Estimates from a network trained on simulations for materials that may not exist (not calculations):

ML-r²SCAN+rVV10 with HSE06 band edges gives bcc Cr(100)/orthorhombic MoO3(100) (remark: this method failed a lab check) an electron barrier of 0.3 eV.

ML-r²SCAN+rVV10 with HSE06 band edges predicts that TiSi2(021) [Cmcm]/orthorhombic Ca2Si(100) (remark: this method failed a lab check) has an electron barrier of 0.4 eV.

ML-r²SCAN+rVV10 with HSE06 band edges gives hexagonal Ta5N6(10-10)/rock-salt LiI(100) (remark: this method failed a lab check) an electron barrier of 2.0 eV.

ML-r²SCAN+rVV10 with HSE06 band edges gives fcc Al(100)/rhombohedral LaAlO3(11-20) (remark: this method failed a lab check) an electron barrier of 0.9 eV.

ML-r²SCAN+rVV10 with HSE06 band edges predicts that tetragonal Mo5Si3(110)/monoclinic YNbO4(010) (remark: this method failed a lab check) has an electron barrier of 0.7 eV.

ML-r²SCAN+rVV10 with HSE06 band edges gives cubic LaB6(111)/tetragonal AgInS2(103) (remark: this method failed a lab check) an electron barrier of 0.1 eV.

ML-r²SCAN+rVV10 with HSE06 band edges gives Im-3m Ta(110) on Fm-3m Li3Sb(100), fit 3 (remark: this method failed a lab check) an electron barrier of 0.3 eV.

ML-r²SCAN+rVV10 with HSE06 band edges predicts that cubic LaCd(100)/orthorhombic GeSe(100) (remark: this method failed a lab check) has an electron barrier of 0.3 eV.

ML-r²SCAN+rVV10 with HSE06 band edges predicts that hexagonal C(0001)/hexagonal CuI(10-10) (remark: this method failed a lab check) has an electron barrier of 1.5 eV.

ML-r²SCAN+rVV10 with HSE06 band edges gives P6/mmm BaAg5(0001) on Pm-3m Ca3SnO(100) (remark: this method failed a lab check) an electron barrier of 0.7 eV.

ML-r²SCAN+rVV10 with HSE06 band edges gives bcc Ta(110)/perovskite YScO3(100) (remark: this method failed a lab check) an electron barrier of 1.8 eV.

ML-r²SCAN+rVV10 with HSE06 band edges predicts that tetragonal TiAl(101)/tetragonal Sr3SiO5(100) (remark: this method failed a lab check) has an electron barrier of 2.5 eV.